Surrogate-model predictions

Task: estimate the estimated r2SCAN+rVV10 result for P-3m1 SnS2(0001) on R-3m Ca2Pt3O8(0001).
Answer: work of interfacial separation 0.56 J/m2

Task: estimate the estimated r2SCAN+rVV10 result for MnS (100) with a Ta₅B₆ (010) overlayer (remark: this method failed a lab check: work of separation).
Answer: work of interfacial separation 1.66 J/m2

Task: estimate the estimated r2SCAN+rVV10 result for TbVO₄ (100) with a Ru (101̄1) overlayer (remark: this method failed a lab check: work of separation).
Answer: work of interfacial separation 1.34 J/m2

Q: What does estimated r2SCAN+rVV10 give for NiTe₂ (0001) with a TaN (101̄1) (P6̄m2) overlayer?
A: The work of interfacial separation is 2.52 J/m2.

Q: What does estimated r2SCAN+rVV10 give for CaMg₂Bi₂ (101̄1) with a TaRu (101) overlayer (remark: this method failed a lab check: work of separation)?
A: The work of interfacial separation is 1.69 J/m2.

Q: What does estimated r2SCAN+rVV10 give for Ta (100) with a TiW (100) [bcc (100)] overlayer?
A: The work of interfacial separation is 6.18 J/m2.

Task: estimate the estimated r2SCAN+rVV10 result for Pd₂B (101) with a LaCu₂ (0001) overlayer.
Answer: work of interfacial separation 2.93 J/m2

Q: What does estimated r2SCAN+rVV10 give for Ti₂GaN (0001) with a Gd₂BiO₂ (001) overlayer?
A: The work of interfacial separation is 3.18 J/m2.

Q: What does estimated r2SCAN+rVV10 give for Pnma ZrGe(110) on Pm-3m YPt3(100)?
A: The work of interfacial separation is 3.83 J/m2.

Task: estimate the estimated r2SCAN+rVV10 result for KZnF₃ (100) with a cubic CdSe (100) overlayer.
Answer: work of interfacial separation 0.55 J/m2

Task: estimate the estimated r2SCAN+rVV10 result for Ge₄As₂Te₇ (0001) with a PtTe₂ (0001) overlayer (remark: this method failed a lab check: work of separation).
Answer: work of interfacial separation 0.43 J/m2

Q: What does estimated r2SCAN+rVV10 give for Cmcm YSi(010) on F-43m GaP(111)B (remark: this method failed a lab check: work of separation)?
A: The work of interfacial separation is 1.99 J/m2.